Learned estimates of DFT results for possibly hypothetical materials (not first-principles results)

Ce₃Au₃In₄ in I4̄3d | ML-r2SCAN, quasi-harmonic to first order | r2SCAN-calculated average linear thermal expansivity at T = 300 K 15 10⁻⁶/K
Au₁₃Zn₃ in P4mm | ML-r2SCAN, quasi-harmonic to first order | r2SCAN-calculated average linear thermal expansivity at T = 300 K 18 10⁻⁶/K
Ca₂₈Ta₅NbC₂₇ in P2/m | ML-DFT (r2SCAN) | average linear thermal expansivity at T = 300 K 9 10⁻⁶/K
HfSnN₂ in R3̄m | ML-DFT (r2SCAN) | average linear thermal expansivity at T = 300 K 11 10⁻⁶/K
VRhAs in Pnma | ML-r2SCAN, quasi-harmonic to first order | r2SCAN-calculated average linear thermal expansivity at T = 300 K 10 10⁻⁶/K
ZnBeO₂ in P4₂/mmc | ML-r2SCAN, quasi-harmonic to first order | r2SCAN-calculated average linear thermal expansivity at T = 300 K 4 10⁻⁶/K
Be2GaPN4 in Pc | ML-DFT (r2SCAN) | average linear thermal expansivity at T = 300 K 4 10⁻⁶/K
Th₃UC₄ in P2₁/m | ML-DFT (r2SCAN) | average linear thermal expansivity at T = 300 K 7 10⁻⁶/K
Sr2Sn3Co in P4/nmm | ML-r2SCAN, quasi-harmonic to first order | r2SCAN-calculated average linear thermal expansivity at T = 300 K 17 10⁻⁶/K
GdBi₃O₆ in R3̄m | ML-r2SCAN, quasi-harmonic to first order | r2SCAN-calculated average linear thermal expansivity at T = 300 K 9 10⁻⁶/K
HfVN₂ in P4/mmm | ML-DFT (r2SCAN) | average linear thermal expansivity at T = 300 K 6 10⁻⁶/K
Zr₄AlGa₂Co₂Ir in P4̄2m | ML-DFT (r2SCAN) | average linear thermal expansivity at T = 300 K 8 10⁻⁶/K
MgCdGe₂N₄ in P2₁ | ML-DFT (r2SCAN) | average linear thermal expansivity at T = 300 K 4 10⁻⁶/K
Ca₂RuH₆ in Fm3̄m | ML-r2SCAN, quasi-harmonic to first order | r2SCAN-calculated average linear thermal expansivity at T = 300 K 17 10⁻⁶/K
TaRh4Al5 in F222 | ML-DFT (r2SCAN) | average linear thermal expansivity at T = 300 K 8 10⁻⁶/K
ScVLaSn in F-43m | ML-r2SCAN, quasi-harmonic to first order | r2SCAN-calculated average linear thermal expansivity at T = 300 K 13 10⁻⁶/K
ZrPdCuSi2 in Cm | ML-r2SCAN, quasi-harmonic to first order | r2SCAN-calculated average linear thermal expansivity at T = 300 K 10 10⁻⁶/K
ZnAl₂SnP₄ in I4̄2m | ML-DFT (r2SCAN) | average linear thermal expansivity at T = 300 K 5 10⁻⁶/K
ScHf₂Ni₉ in R3̄m | ML-DFT (r2SCAN) | average linear thermal expansivity at T = 300 K 10 10⁻⁶/K
SbICl₂ in Pnma | ML-r2SCAN+rVV10, quasi-harmonic to first order | r2SCAN-calculated average linear thermal expansivity at T = 300 K 35 10⁻⁶/K
TaAl₇InGe₈As₇O₄₈ in Pmn2₁ | ML-r2SCAN+U | average linear thermal expansivity at T = 300 K 5 10⁻⁶/K
Mg₈BeIn₈ in C2 | ML-DFT (r2SCAN) | average linear thermal expansivity at T = 300 K 21 10⁻⁶/K
TcCoY in Pnma | ML-r2SCAN, quasi-harmonic to first order | r2SCAN-calculated average linear thermal expansivity at T = 300 K 9 10⁻⁶/K
Hg₄BeSe₅ in I4̄ | ML-r2SCAN+rVV10 | average linear thermal expansivity at T = 300 K 6 10⁻⁶/K